Surrogate-model predictions

cubic NaBr (110) covered by trigonal HfTe2 (0001) | ML-r²SCAN+rVV10 (remark: this method failed a lab check: work of separation) | work of separation per unit area: 0.2 J/m²